Throughout this document, values are a machine-learned model's estimates of what the named functional would produce, not calculations or measurements. Some random noise has been added.

For Na2O(111) (antifluorite structure) covered first with P impurities at 5.8e14 cm⁻² and then with Ir(111) (remark: not checked against measurements), the work of separation (relaxed, with the impurity staying on whichever surface gives the lower energy) expected from estimated r2SCAN is 0.4 J/m2.
Entry for the Ag interstitial at the boundary between Ge(110) and a film of Zr5Si3 (Mn5Si3 type) (remark: an idealized interface): estimated r2SCAN segregation energy (negative when the best interface site is more stable than a site inside the semiconductor) = -2.4 eV.
The estimated r2SCAN+rVV10 data give the relaxed separation energy per unit area for NiAl(110) on Mo5Si3(101) (W5Si3 structure) with Mn at a dose of 1.4e15 cm^-2 between them (remark: this method has passed no lab check, and failed one on pairs that react) as 4.3 J/m².
The value we adopt for the estimated r2SCAN+rVV10 relaxed separation work (lower of the values for leaving the impurity on the film or on the substrate) of rock salt-type SrO(001) covered first with an amount of Al equivalent to 1/4 ML and then with Au(111) (remark: this method failed a lab check: a work of adhesion's change between two substrates) is 1.65 J/m2.
Checked the estimated HSE06 binding energy (cost of moving the two defects far apart, all species neutral) for substitutional In on the Zn site and Bi at a site normally held by O in adjacent positions in the ZnO lattice and got 0.79 eV.
Density functional theory with estimated HSE06 puts the pairwise binding energy for the first-neighbour pair formed by one La atom in place of a host Zr atom and an interstitial O atom in zircon, ZrSiO4 (remark: all defects neutral) at about 0.8 eV.
We report the estimated r2SCAN interface segregation energy (lowest-energy interface site minus semiconductor bulk site) for the Yb/Si(001) interface with the Al interstitial (remark: an idealized interface) as -3.07 eV.
If estimated HSE06 is used for Sr substituting for Si directly beside Fe occupying one Ge site in SiGe (F-43m), the resulting pair dissociation energy (energy needed to split the neutral pair into isolated neutral defects) is 1.7 eV.
What does estimated r2SCAN give for the best-site segregation energy (interface minus semiconductor interior) of the Zr interstitial at the plane of contact between ScRh and SiGe(110) (remark: an idealized interface)? -2.20 eV.
Turning to InGaAs2 containing C at an interstitial site and Se substituting for As as nearest neighbours, the estimated HSE06 neutral complex binding energy amounts to 0.6 eV.
